Estimated by a model fitted to DFT

Compound; Space group; Case; Method; Remark; Result
BN; F-43m; Sc on B's site next to Zn on B's site; ML-estimated HSE06; shallow levels aren't counted; (0/1+) defect level above the top of the valence band 0.38 eV
low quartz (SiO2); -; lithium–lithium complex (Li_i–Li_i); ML-estimated HSE06; shallow levels aren't counted; (0/2+) defect level below the bottom of the conduction band 2.81 eV
orthorhombic NiSi; -; diffusion of the Se_Si-V_Si complex; estimated r²SCAN; -; migration barrier 1.64 eV
2H-WSe2; -; gallium–zirconium complex (GaSe–ZrW); ML-HSE06; -; binding energy (positive means attraction) for Ga_Se⁰ + Zr_W²⁻ → (Ga_Se-Zr_W)²⁻ -0.01 eV
wurtzite AlN; -; interstitial ruthenium diffusion, q = +3; ML-estimated r²SCAN; -; migration barrier 2.38 eV
β-Ga2O3; -; antimony–sodium complex (Sb_Ga–Na_i); ML-HSE06; -; binding energy (positive means attraction) for neutral pair from neutral constituents 0.16 eV
zinc-blende CdTe; -; interstitial manganese diffusion, q = +2; ML-predicted r²SCAN; -; migration barrier 0.58 eV
bulk 2H-MoS2; -; interstitial ruthenium diffusion, q = +3; estimated HSE06; -; migration barrier 1.38 eV
monoclinic ordered Hf0.5Zr0.5O2; Pc, No. 7; scandium–vacancy complex (ScHf–VZr), compositionally ordered alloy; ML-HSE06; shallow levels aren't counted; (2-/1-) defect level above the top of the valence band 1.82 eV
4H-SiC; -; chromium–nitrogen complex (Cr_i–N_i); estimated HSE06; shallow levels aren't counted; (1-/0) defect level above the top of the valence band 3.03 eV
cuprite Cu2O; -; fluorine–silicon complex (FO–SiCu); ML-estimated HSE06; -; binding energy (positive means attraction) for EF at the CBM 0.34 eV
beta-Si3N4; -; carbon–zirconium complex (CN–ZrSi); ML-HSE06; -; binding energy (positive means attraction) for C_N⁰ + Zr_Si⁰ → (C_N-Zr_Si)⁰ -0.44 eV
HfSiO4; I41/amd; Cl migration by the vacancy mechanism, zircon-type, on O's site, paired with a vacancy of O, charge -1; surrogate r²SCAN; -; migration barrier 4.46 eV
wurtzite BeO; P63mc; Mg on Be's site next to Na on Be's site; estimated HSE06; shallow levels aren't counted; (1-/0) defect level above the top of the valence band 1.45 eV
zinc-blende BAs; -; interstitial ruthenium diffusion, q = +1; ML-estimated r²SCAN; -; migration barrier 2.11 eV
zinc-blende GaAs; F-43m; Cl on As's site next to Ga on As's site; ML-HSE06; -; binding energy (positive means attraction) for Cl_As²⁺ + Ga_As²⁻ → (Cl_As-Ga_As)⁰ 1.23 eV